* Nb<sub>3</sub>CaKO<sub>9</sub> (space group Pnma, orthorhombic), native Ca interstitial (Ca<sub>i</sub>): ML-r2SCAN with HSE06 band edges (remark: further charges may be stable) E(+/0) - E<sub>VBM</sub> 3.75 eV